Estimates for ideal, clean interfaces

I4/m Ga2Te5(101) on P212121 GeF2(011) | estimated r²SCAN+rVV10 | interfacial work of separation 0.19 J m-2
tetragonal CoPt (101) grown on cubic Rb2O (110) | estimated r²SCAN+rVV10 (remark: this method failed a lab check: work of separation) | interfacial work of separation 0.87 J m-2
Fm-3m Cu(111) on Pm-3m LaCd(111) | estimated r²SCAN+rVV10 | interfacial work of separation 2.24 J m-2
Pm-3m NiAl(110) on F-43m BP(110) | estimated r²SCAN+rVV10 (remark: this method failed a lab check: work of separation) | interfacial work of separation 2.12 J m-2